A fitted model's guesses for materials that may not exist.

Ti3Pt on InP(110) by ML-DFT-r2SCAN -> interface energy -0.3 J/m²
CaGe on an AlGaN2 (000-1) substrate by ML-DFT-r2SCAN -> interface energy 1.3 J/m²
WC on CdZnTe2(001) by ML-DFT-r2SCAN -> interface energy 2.7 J/m²
Zr2Ni on an InAs (100) substrate by ML-DFT-r2SCAN -> interface energy -0.6 J/m²
WC on an InGaAs2 (110) substrate by ML-DFT-r2SCAN -> interface energy 2.5 J/m²
YPt3 on a β-Ga2O3 (100) substrate by ML-DFT-r2SCAN -> interface energy -0.3 J/m²
CoAl on an AlGaSb2 (110) substrate by ML-DFT-r2SCAN -> interface energy 1.2 J/m²
Pt5Ga3 on an AlAs (001) substrate by ML-DFT-r2SCAN -> interface energy 0.3 J/m²
LaCu2 on Ga2AsSb(001) by ML-DFT-r2SCAN -> interface energy -1.3 J/m²
Nb3Au on Ga2AsSb(110) by ML-DFT-r2SCAN -> interface energy 0.6 J/m²
Ag3Sn on a Ga2AsP (001) substrate by ML-DFT-r2SCAN -> interface energy 0.7 J/m²
V3Pd on a diamond (100) substrate by ML-DFT-r2SCAN -> interface energy 3.3 J/m²
WB2 on GaN(0001) by ML-DFT-r2SCAN -> interface energy 1.2 J/m²
Pt2Si on an InAlAs2 (110) substrate by ML-DFT-r2SCAN -> interface energy 0.7 J/m²
PdSn3 on a CdSe (000-1) substrate by ML-DFT-r2SCAN -> interface energy 0.4 J/m²
AuZn on a CdTe (110) substrate by ML-DFT-r2SCAN -> interface energy 0.6 J/m²
Lu3Si5 on CdZnTe2(001) by ML-DFT-r2SCAN -> interface energy 0.1 J/m²
Na on a diamond (111) substrate by ML-DFT-r2SCAN -> interface energy 3.9 J/m²
Y5Si3 on 4H-SiC(000-1) by ML-DFT-r2SCAN -> interface energy 1.5 J/m²
YPt2 on a c-BN (110) substrate by ML-DFT-r2SCAN -> interface energy 3.3 J/m²
HfSi on a GaN (000-1) substrate by ML-DFT-r2SCAN -> interface energy 0.5 J/m²
PtCoO2 on a 6H-SiC (0001) substrate by ML-DFT-r2SCAN -> interface energy -3.9 J/m²
YH2 on a Cd2SeTe (001) substrate by ML-DFT-r2SCAN -> interface energy -1.0 J/m²
HfC on a Si (111) substrate, with interfacial B by ML-DFT-r2SCAN -> interface energy 1.1 J/m²
TiAl2 on In2AsP(001) by ML-DFT-r2SCAN -> interface energy 0.7 J/m²
ErSi on an O-terminated diamond (100) substrate by ML-DFT-r2SCAN -> interface energy -4.4 J/m²
ErSi on an InGaAs2 (110) substrate by ML-DFT-r2SCAN -> interface energy -0.3 J/m²
YNi on β-Ga2O3(100) by ML-DFT-r2SCAN -> interface energy -4.6 J/m²
Lu3Si5 on an AlSb (001) substrate by ML-DFT-r2SCAN -> interface energy 0.5 J/m²
AuGa2 on ZnSe(001) by ML-DFT-r2SCAN -> interface energy 0.6 J/m²
ZrAs on a 4H-SiC (000-1) substrate by ML-DFT-r2SCAN -> interface energy 2.0 J/m²
Au2Ga on a β-Ga2O3 (100) substrate by ML-DFT-r2SCAN -> interface energy 1.0 J/m²